Machine-learning estimates, not calculations

According to surrogate hybrid DFT (HSE06), the v_O-Lu_Hf complex in ferroelectric orthorhombic hafnium dioxide has a binding energy (positive if they attract) (Fermi level at the host's own trapped hole's level) of 0.36 eV.
At the ML-estimated hybrid DFT (HSE06) level, Pt on Si's site next to interstitial vanadium (V, which isn't a vacancy) in diamond cubic Si (Fd-3m) shows a binding energy (positive if they attract) (between neutral defects) of 1.6 eV.